Predictions of a model fitted to DFT for known or invented materials (not calculations)

When Mg on Na's site in Na2MgSi (space group P-43m) is calculated with ML-r2SCAN with HSE06 band edges (remark: further charges may be stable), the (+1/0) donor level above the valence band is 0.55 eV.

We ran ML-r2SCAN with HSE06 band edges on fluorine replacing oxygen in Zr2WO12P2 (space group Pbcn, no. 60) (remark: further charges may be stable) and found that its (+1/0) donor level above the valence band is 3.94 eV.

When Ti on V's site in LaV3O9 (space group P21/m) is calculated with ML-r2SCAN with HSE06 band edges (remark: further charges may be stable), the (+1/0) donor level above the valence band is 1.19 eV.

When a phosphorus monovacancy in Cd4RbP3 (space group R-3m, no. 166) is calculated with ML-DD-RSH-CAM (remark: further charges may be stable), the (+1/0) donor level above the valence band is 0.78 eV.

We ran ML-hybrid DFT (HSE06) on interstitial hydrogen in GaSr2SbO6 (space group I4/m, no. 87) (remark: further charges may be stable) and found that its (+1/0) donor level above the valence band is 3.23 eV.

When chromium replacing zinc in ZnCN2 (space group I-42d, no. 122) is calculated with ML-r2SCAN with HSE06 band edges (remark: further charges may be stable), the (+1/0) donor level above the valence band is 2.05 eV.

When chromium replacing scandium in ScTaO8S2 (space group P21/c, no. 14) is calculated with ML-hybrid DFT (HSE06) (remark: further charges may be stable), the (+1/0) donor level above the valence band is 0.48 eV.

When iron replacing silver in ScAgSe2 (space group I-42d, no. 122) is calculated with ML-hybrid DFT (HSE06) (remark: further charges may be stable), the (+1/0) donor level above the valence band is 1.40 eV.

We ran ML-r2SCAN with HSE06 band edges on chlorine replacing oxygen in Zn2SiO4 (space group P4122, no. 91) (remark: further charges may be stable) and found that its (+1/0) donor level above the valence band is 4.67 eV.

When a barium-on-scandium antisite defect in Ba2SbScO6 (space group P21/c, no. 14) is calculated with ML-hybrid DFT (HSE06) (remark: further charges may be stable), the (+1/0) donor level above the valence band is 0.63 eV.

We ran ML-hybrid DFT (HSE06) on fluorine replacing selenium in MnWSe2S2 (space group P-6m2, no. 187) (remark: further charges may be stable) and found that its (+1/0) donor level above the valence band is 0.52 eV.

When tellurium replacing phosphorus in P2O5 (space group Pc, no. 7) is calculated with ML-hybrid DFT (HSE06) (remark: further charges may be stable), the (+1/0) donor level above the valence band is 3.97 eV.

When a hydrogen-on-copper antisite defect in Mo5Cu7H7S37 (space group C2/c, no. 15) is calculated with ML-r2SCAN+rVV10 with HSE06 band edges (remark: further charges may be stable), the (+1/0) donor level above the valence band is 0.48 eV.

When Mg on La's site in BaLaSbTe (space group R3m) is calculated with ML-hybrid DFT (HSE06) (remark: further charges may be stable), the (+1/0) donor level above the valence band is 0.08 eV.

When an oxygen monovacancy in Al15NbCa12O37 (space group P2, no. 3) is calculated with ML-r2SCAN with HSE06 band edges (remark: further charges may be stable), the (+1/0) donor level above the valence band is 3.88 eV.

We ran ML-r2SCAN with HSE06 band edges on oxygen replacing phosphorus in ordered Zn0.5Cd0.5SiP2 (space group I-4, no. 82) (remark: further charges may be stable) and found that its (+1/0) donor level above the valence band is 1.39 eV.